According to ML-r²SCAN, amorphous Ta2O5-La2O3-Al2O3 (30 mol% La2O3 and 10 mol% Al2O3, balance Ta2O5) (remark: a learned potential made the glass) has a static relative permittivity of 19.0.
At the ML-r²SCAN level, amorphous Hf44Ta41Zr15 oxide (remark: a learned potential made the glass) shows a static relative permittivity of 19.5.
At the ML-r²SCAN level, amorphous Sb9Se91 (remark: a learned potential made the glass) shows a static relative permittivity of 10.9.
According to ML-r²SCAN, amorphous B2O3-SiO2-Li2O (36.8 mol% B2O3 and 10.3 mol% Li2O, balance SiO2) (remark: a learned potential made the glass) has a static relative permittivity of 4.25.
At the ML-r²SCAN level, amorphous La2O3-doped ZrO2 (9.9 mol% La2O3) (remark: a learned potential made the glass) shows a static relative permittivity of 24.3.
At the ML-r²SCAN level, amorphous Si52B17Ca16Y15 oxynitride with 30% N (remark: a learned potential made the glass) shows a static relative permittivity of 8.9.
According to ML-r²SCAN, amorphous Si0.69B0.22Zr0.09O0.98N0.6 (remark: a learned potential made the glass) has a static relative permittivity of 6.22.
At the ML-r²SCAN level, amorphous In2O3-SnO2-Ga2O3-ZnO (40 mol% SnO2, 6.2 mol% Ga2O3 and 6.2 mol% ZnO, balance In2O3) (remark: a learned potential made the glass) shows a static relative permittivity of 15.5.
At the ML-r²SCAN level, amorphous Si0.84Y0.16O1.7N0.15 (remark: a learned potential made the glass) shows a static relative permittivity of 6.02.
At the ML-r²SCAN level, amorphous Si0.66Ca0.34O0.66N0.66 (remark: a learned potential made the glass) shows a static relative permittivity of 9.9.
At the ML-r²SCAN level, amorphous P0.71Sr0.18Zn0.11O1.4N0.44 (remark: a learned potential made the glass) shows a static relative permittivity of 7.29.
At the ML-r²SCAN level, amorphous Ba36Si24Ge20Ga20 (remark: a learned potential made the glass) shows a static relative permittivity of 17.4.
According to ML-r²SCAN, amorphous TiO2-SrO-Y2O3 (45.2 mol% SrO and 7.5 mol% Y2O3, balance TiO2) (remark: a learned potential made the glass) has a static relative permittivity of 16.6.
According to ML-r²SCAN, amorphous Hf83P8Sb9 oxide (remark: a learned potential made the glass) has a static relative permittivity of 16.6.
According to ML-r²SCAN, amorphous B2O3-SnO2-In2O3 (35.5 mol% B2O3 and 9.4 mol% In2O3, balance SnO2) (remark: a learned potential made the glass) has a static relative permittivity of 9.8.
At the ML-r²SCAN level, amorphous Si0.68Te0.27La0.05O0.91N0.71 (remark: a learned potential made the glass) shows a static relative permittivity of 10.1.
According to ML-r²SCAN, amorphous Ga2O3-SnO2-ZnO (35 mol% SnO2 and 25.2 mol% ZnO, balance Ga2O3) (remark: a learned potential made the glass) has a static relative permittivity of 12.8.
At the ML-r²SCAN level, amorphous SrO-PbO-Ga2O3-WO3 (32.4 mol% PbO, 17.9 mol% WO3 and 11.7 mol% Ga2O3, balance SrO) (remark: a learned potential made the glass) shows a static relative permittivity of 14.9.
According to ML-r²SCAN, amorphous Ge38Te27Se23S12 (remark: a learned potential made the glass) has a static relative permittivity of 15.9.
According to ML-r²SCAN, amorphous Se52S35As13 (remark: a learned potential made the glass) has a static relative permittivity of 7.34.
According to ML-r²SCAN, amorphous Si0.7Ti0.19P0.11O1.76N0.2 (remark: a learned potential made the glass) has a static relative permittivity of 5.79.
According to ML-r²SCAN, amorphous Se67Al15B11Zr7 oxide (remark: a learned potential made the glass) has a static relative permittivity of 8.2.
According to ML-r²SCAN, amorphous Ti0.87Si0.13O2 (remark: a learned potential made the glass) has a static relative permittivity of 24.3.
At the ML-r²SCAN level, amorphous Zr0.36Hf0.34Te0.3O2 (remark: a learned potential made the glass) shows a static relative permittivity of 18.7.
At the ML-r²SCAN level, amorphous Ge25Ag14S61 (remark: a learned potential made the glass) shows a static relative permittivity of 10.3.
At the ML-r²SCAN level, non-crystalline Si0.58Mg0.26Ca0.16OxNy (N/(N+O) = 0.2) (remark: a learned potential made the glass) shows a static relative permittivity of 8.2.
According to ML-r²SCAN, amorphous Al0.52B0.48O1.5 (remark: a learned potential made the glass) has a static relative permittivity of 5.99.
According to ML-r²SCAN, amorphous Ge15Ir6Se57Te22 (remark: a learned potential made the glass) has a static relative permittivity of 13.2.
At the ML-r²SCAN level, amorphous Se64Si25P11 (remark: a learned potential made the glass) shows a static relative permittivity of 6.61.
At the ML-r²SCAN level, amorphous In2O3-ZnO-WO3-SnO2 (30.7 mol% WO3, 22.7 mol% In2O3 and 6.1 mol% SnO2, balance ZnO) (remark: a learned potential made the glass) shows a static relative permittivity of 15.2.
At the ML-r²SCAN level, amorphous Hf0.84Sc0.1Al0.06O1.42N0.33 (remark: a learned potential made the glass) shows a static relative permittivity of 21.0.
According to ML-r²SCAN, amorphous Si94Bi6 oxynitride with 17% N (remark: a learned potential made the glass) has a static relative permittivity of 5.15.